These calculated values have been blurred a little, so none is exact.

What does approximate r²SCAN (Ansatz, on VASP's structure) give for the energy change on segregation from the bulk of interstitial Sn in the amorphous film of an a-Ti0.50Si0.50/Si contact (site 1, 1 Ti and 8 Si neighbors, sample 1)? about -0.2 eV.
Question: For W migration by the vacancy mechanism in Ti (P63/mmc, hcp, on Ti's site, paired with a vacancy of Ti), what is the upper limit of the migration energy for three-dimensional diffusion in approximate r²SCAN? Answer: about 0.76 eV.
[approximate HSE] The binding energy of the complex (neutral pair from neutral constituents, energy released on pairing) for B on Ga's site next to a vacancy of Ga in wurtzite GaN (P63mc) (remark: B_Ga–v_Ga can rearrange into a lower defect) is 0.63 eV.
The value we adopt for the approximate r²SCAN upper-bound migration energy E_m parallel to the (0 1 0) plane of Zn migration by the interstitial mechanism in HfZrO4 (Pc, ordered ferroelectric, charge 0) is 1.8 eV.
The energy change on segregation from the bulk obtained with approximate HSE06 + spin-orbit coupling for substitutional P on Si site 2 of plane 2, with 4 Si nearest neighbors, in sample 2 of an amorphous Co0.50Si0.50 contact to Si is -1.02 eV.
For migration of the Al_Ga–Va_Ga pair in β-gallium oxide (C2/m, q=-3) (remark: r2SCAN's barrier changed by -0.31 eV from the smaller supercell to the larger, so it may not be converged in the cell's size), the upper-bound migration energy E_m parallel to the (0 0 1) plane at the approximate r²SCAN level of theory is about 2.56 eV.
Using approximate HSE, we find that the binding energy of the complex (p-type limit, E_F = E_v, energy released on pairing) for the Sb_Si–Al_Si complex in c-silicon is 0.57 eV.
For the Va_Se–Li_Zn complex in cubic zinc selenide, the binding energy of the complex (Li_Zn′ + Va_Se^{••} → (Li_Zn-Va_Se)^{•}, energy released on pairing) expected from approximate HSE is 1.08 eV.
According to approximate r²SCAN+rVV10 with HSE06 band edges, the valence-band offset (bottom layer minus the top layer) for MoSe2 on HfNBr (remark: this method failed a lab check: barrier for holes) equals -1.64 eV.
